Task: estimate the ML-r²SCAN result for Be6Ge2SiO12 (space group #2) (remark: without LO-TO splitting).
Answer: highest optical phonon frequency at Γ 1074 cm^-1

Q: What does ML-r2SCANh give for CaAl2ZrN4 (space group #31) (remark: without LO-TO splitting)?
A: The highest optical phonon frequency at Γ is 808 cm^-1.

Task: estimate the ML-r²SCAN result for Cu8Bi3Pt21 (space group Cmcm) (remark: without LO-TO splitting).
Answer: highest optical phonon frequency at Γ 228 cm^-1

Task: estimate the ML-r2SCAN+rVV10 result for α-CdP2 (remark: without LO-TO splitting).
Answer: highest optical phonon frequency at Γ 465 cm^-1

Q: What does ML-r²SCAN give for TbS (space group #225) (remark: without LO-TO splitting)?
A: The highest optical phonon frequency at Γ is 279 cm^-1.

Q: What does ML-r²SCAN give for Hf5GaSn3 (space group #193) (remark: without LO-TO splitting)?
A: The highest optical phonon frequency at Γ is 238 cm^-1.

Q: What does ML-r²SCAN give for Fe(SO4)2 (space group #12) (remark: without LO-TO splitting)?
A: The highest optical phonon frequency at Γ is 1306 cm^-1.

Task: estimate the ML-r2SCAN0 result for AgNi2F5 (space group Cmcm) (remark: without LO-TO splitting).
Answer: highest optical phonon frequency at Γ 517 cm^-1

Q: What does ML-r²SCAN give for C13H12N4O3S (space group #11) (remark: without LO-TO splitting)?
A: The highest optical phonon frequency at Γ is 3323 cm^-1.

Task: estimate the ML-r²SCAN result for HgScInO4 (space group Imma) (remark: without LO-TO splitting).
Answer: highest optical phonon frequency at Γ 612 cm^-1

Task: estimate the ML-r²SCAN result for ordered Sr0.5Ca0.5SiF6 (space group #148) (remark: without LO-TO splitting).
Answer: highest optical phonon frequency at Γ 773 cm^-1

Task: estimate the ML-r2SCAN+U result for Fe(GeO4)H (space group P-1) (remark: without LO-TO splitting).
Answer: highest optical phonon frequency at Γ 3442 cm^-1

Task: estimate the ML-r²SCAN result for NaZr4Al6Zn2N13 (space group #146) (remark: without LO-TO splitting).
Answer: highest optical phonon frequency at Γ 804 cm^-1

Q: What does ML-r²SCAN give for Cu2FeMnS4 (space group #121) (remark: without LO-TO splitting)?
A: The highest optical phonon frequency at Γ is 347 cm^-1.

Task: estimate the ML-r²SCAN result for BiGaO2 (space group #61) (remark: without LO-TO splitting).
Answer: highest optical phonon frequency at Γ 661 cm^-1

Task: estimate the ML-r²SCAN result for Ag3AsS4 (space group #31) (remark: without LO-TO splitting).
Answer: highest optical phonon frequency at Γ 387 cm^-1

Q: What does ML-r2SCAN+rVV10 give for Ba6Bi2PS (space group #14) (remark: without LO-TO splitting)?
A: The highest optical phonon frequency at Γ is 256 cm^-1.

Task: estimate the ML-r2SCAN+U result for SnP2O6 (space group #15) (remark: without LO-TO splitting).
Answer: highest optical phonon frequency at Γ 1289 cm^-1

Q: What does ML-r2SCAN+rVV10 give for InS (space group Cm) (remark: without LO-TO splitting)?
A: The highest optical phonon frequency at Γ is 311 cm^-1.

Q: What does ML-r²SCAN give for Mg2CdZn2Se5 (space group I-4m2) (remark: without LO-TO splitting)?
A: The highest optical phonon frequency at Γ is 322 cm^-1.

Q: What does ML-r2SCAN+U give for Cs2KU2Si4O14 (space group #10) (remark: without LO-TO splitting)?
A: The highest optical phonon frequency at Γ is 1128 cm^-1.

Q: What does ML-r²SCAN give for FeRuSn (space group #189) (remark: without LO-TO splitting)?
A: The highest optical phonon frequency at Γ is 257 cm^-1.

Q: What does ML-r²SCAN give for Cu3Au4 (space group #166) (remark: without LO-TO splitting)?
A: The highest optical phonon frequency at Γ is 191 cm^-1.

Task: estimate the ML-r²SCAN result for SmSnF7 (space group #14) (remark: without LO-TO splitting).
Answer: highest optical phonon frequency at Γ 640 cm^-1